Approximate values: calculated results with some random noise added.

The short answer is that the approximate r2SCAN (Ansatz, on a learned potential's structure, mesh ang: 24) segregation energy per defect for a Σ11(113) grain boundary in Ir with Si for its roomy atom is -0.43 eV.
The predicted segregation energy per defect for a Ru (11-21) grain boundary with co-segregated O (interstitial position 1) and S (interstitial position 2), using approximate DFT (r2SCAN), is about -0.3 eV.
Applied to a Σ17(223) grain boundary in Ir with H at interstitial site 2, C at interstitial site 3, substitutional N at the loose site and substitutional P at the tight site, approximate LDA (VASP, on a learned potential's structure, mesh ang: 21, spin orbit: True) gives the segregation energy per defect as about -0.63 eV.
The approximate r2SCAN (VASP, grain ang: 14, mesh ang: 45, relaxed ang: 9) prediction for the segregation energy per defect of Co Σ11(113) with H_i at GB site 1 is about -0.71 eV.
In approximate r2SCAN (Ansatz, on a learned potential's structure, grain ang: 18, mesh ang: 48, relaxed ang: 12), the segregation energy per defect associated with the W Σ3(112) grain boundary with Si substituted at the loose site is about -0.12 eV.
Within the approximate DFT (r2SCAN) approximation, the segregation energy per defect for a Σ3(111) molybdenum boundary with one S atom inserted in cavity 1 and another in cavity 3 takes the value about -2.11 eV.
The approximate DFT (r2SCAN) result for the segregation energy per defect of the Rh Σ13(134) GB with interstitial F at site 2 is -2.2 eV.
For reference, the approximate DFT (r2SCAN) segregation energy per defect for a Ru (20-21) grain boundary with co-segregated C (interstitial position 1) and O (interstitial position 2) is about -1.02 eV.
The approximate DFT (r2SCAN) prediction for the segregation energy per defect of the Σ13(510) GB of Mo (one V_Mo each at the loosely and tightly packed sites) is about -2.87 eV.
The approximate DFT (r2SCAN) functional places the segregation energy per defect for a (10-14) grain boundary in Ru, second form, with its tight atom taken out at about -2.67 eV.
The table lists the approximate r2SCAN (VASP, on a learned potential's structure, cutoff ev: 450, mesh ang: 32) segregation energy per defect for the Cu Σ11(113) grain boundary with C at interstitial sites 1 and 3 (3-fold supercell) as about -0.6 eV.
